The following values are all machine-learning estimates of the named functional's results, rather than calculations or measurements. Some random noise has been added.

For reference, the surrogate HSE06 complex binding energy (sum of the two neutral formation energies minus that of the neutral pair) for one Br atom in place of a host Se atom directly beside the Ag_i defect in bulk 2H-WSe2 is 0.3 eV.
The entry for a defect pair in cubic BN with a single Nb interstitial next to Al at a site normally held by B records the surrogate HSE06 neutral binding energy (referenced to the two isolated neutral defects, positive if pairing is favoured) as 0.4 eV.
With surrogate HSE06, the defect-pair binding energy (all species neutral, positive for attraction) for the C_As substitutional defect in the first coordination shell of one Cd atom in place of a host Ga atom in zinc-blende GaAs is 0.7 eV.
Our surrogate HSE06 estimate of the binding energy (energy released when two neutral defects form a neutral pair) for the nearest-neighbour pair of Li on the La sublattice and an extra Nb atom between lattice sites in hexagonal La2O3 is 6.3 eV.
The surrogate HSE06 data give the binding energy (separated minus paired, all defects neutral) for a single Ba atom replacing Sn with In substituting for Sn as its nearest neighbour in litharge-type SnO as 0.5 eV.
Next is a single W adatom in the first coordination shell of a single W adatom in monolayer WSe2, where surrogate HSE06 puts the neutral binding energy (referenced to the two isolated neutral defects, positive if pairing is favoured) at 1.2 eV.
Within the surrogate HSE06 approximation, the defect-pair binding energy for the As-on-O substitution in the first coordination shell of a single B interstitial in BeO (P63mc) (remark: all defects neutral) takes the value 5.9 eV.
The neutral complex binding energy for a complex of the Nb_i defect and one Sb atom in place of a host O atom at nearest-neighbour separation in SnO2 (P42/mnm), according to surrogate HSE06, is about 0.39 eV.
Note that the surrogate HSE06 pairing energy (isolated neutral defects minus neutral pair, positive if bound) for monolayer WSe2 containing substitutional Ni on the W site and Si at a site normally held by Se as nearest neighbours is 2.06 eV.
The surrogate HSE06 result for the pair dissociation energy (energy needed to split the neutral pair into isolated neutral defects) of SrTiO3 (I4/mcm) with a single Pt atom replacing Sr sitting right next to S on the O sublattice is about 1.97 eV.
For a complex of an extra Au atom between lattice sites and the N-on-O substitution at nearest-neighbour separation in LaAlO3, the binding energy (energy released when two neutral defects form a neutral pair) expected from surrogate HSE06 is 1.4 eV.
The neutral complex binding energy that surrogate HSE06 assigns to an extra Pt atom between lattice sites immediately neighbouring one Nb atom in place of a host Sn atom in litharge-type SnO is 1.81 eV.
What does surrogate HSE06 give for the pair binding strength (energy by which the neutral pair lies below its separate neutral constituents) of the Ni-on-Ga substitution as a nearest neighbour of an extra S atom between lattice sites in wurtzite GaN? 3.2 eV.
At the surrogate HSE06 level, the pair binding energy (energy of the isolated neutral defects minus that of the neutral pair) for an extra Mo atom between lattice sites as a nearest neighbour of one Se atom in place of a host C atom in 4H-SiC is 0.6 eV.
If you need the pair binding energy (energy of the isolated neutral defects minus that of the neutral pair) for the C_Ge substitutional defect directly beside interstitial O in rutile GeO2, surrogate HSE06 gives about 1.2 eV.
Note that the surrogate HSE06 binding energy for Al2O3 (R-3c) with S at an interstitial site sitting right next to Sc substituting for Al (remark: all defects neutral) is about 1.41 eV.
This section concerns a pair of adjacent defects in Si2N2O (Cmc21) comprising Ni at an interstitial site and a vacancy on the N sublattice, whose binding energy (cost of moving the two defects far apart, all species neutral) in surrogate HSE06 is 5.2 eV.
Entry for substitutional Cr on the B site next to an extra F atom between lattice sites in cubic BN: surrogate HSE06 neutral binding energy (referenced to the two isolated neutral defects, positive if pairing is favoured) = 1.2 eV.
